1. Cr(110) on top of molybdenum disilicide-structured WSi2(101): ML-r²SCAN+rVV10 (remark: this method failed a lab check) interfacial work of separation 4.17 J/m2
2. NdSeI (space group R-3m): ML-r²SCAN+rVV10 bulk elastic modulus 20.2 GPa
3. Rh4Au2Be5 (space group Cmmm): ML-r2SCAN meta-GGA shear modulus 91 GPa
4. melt-quenched amorphous Al14Sb20Se66 (at.%): ML-r2SCAN meta-GGA (remark: a learned potential made the glass) εs 18.1